{"formula": "InAsP (P fraction 0.875)/Al0.8125Ga0.1875As0.75Sb0.25 heterojunction grown on GaAs(001)", "xc": "ML-HSE06 + SOC", "remark": "this method failed a lab check", "electron barrier from the first layer into the second [eV]": 0.40}
{"formula": "MgWO3F2", "sg": "P21/m", "case": "neutral F vacancy, F-rich", "xc": "ML-r2SCAN", "defect formation energy [eV]": 5.52}
{"formula": "orthorhombic Mg10Ge3O14F4", "sg": "Pnnm", "xc": "ML-r2SCAN", "remark": "without LO-TO splitting", "top optical phonon [cm-1]": 795}
{"formula": "gallium germanium oxide glass (Ga0.93Ge0.07O1.535)", "xc": "ML-r2SCAN", "remark": "a learned potential made the glass", "static dielectric constant": 11.0}
{"formula": "cubic AuZn (100) on top of monoclinic InGa3N4 (010) [wurtzite (11-20)]", "xc": "ML-r2SCAN+rVV10 with HSE06 band edges", "remark": "this method failed a lab check", "electron barrier [eV]": 0.48}
{"formula": "SiGe (Ge fraction 0.875)/InAlAs (In fraction 0.5625) heterojunction grown on InP(001)", "xc": "ML-HSE06 + SOC", "remark": "this method failed a lab check", "hole barrier from the first layer into the second [eV]": 0.82}
{"formula": "monoclinic Cs2Pt(BrO3)6", "sg": "P2_1/c", "xc": "ML-r2SCAN", "shear modulus [GPa]": 10.4}
{"formula": "monoclinic KVH4I2", "sg": "Cc", "xc": "ML-r2SCAN", "electronic permittivity by r2SCAN": 4.23}
{"formula": "bilayer LaI2", "xc": "ML-r2SCAN+rVV10", "remark": "this method failed a lab check", "work of separation [J/m²]": 0.211}
{"formula": "monoclinic Fr3TlSb3AsSe8", "sg": "Cc", "xc": "ML-r2SCAN", "remark": "without LO-TO splitting", "top optical phonon [cm-1]": 283}
{"formula": "Ti4TaN4", "sg": "I4/m", "xc": "ML-r2SCAN+rVV10", "estimated band gap [eV]": 0.00}
{"formula": "GaLaON glass (42.6 at.% Ga, 3.7 at.% La, 22 at.% O and 31.7 at.% N)", "xc": "ML-r2SCAN with HSE06's shift", "remark": "a learned potential made the glass; this method failed a lab check", "estimated Tauc gap [eV]": 2.79}